ML-r2SCAN gives a dilute Zn solute in In (space group I4/mmm) a heat of solution from its element of 0.41 eV.
ML-r2SCAN with hybrid band edges gives amorphous Zr₀.₇Sc₀.₃O₁.₈₅ on top of Ge₇Sn (remark: a learned potential made the glass; this method failed a lab check) an electron barrier of 2.69 eV.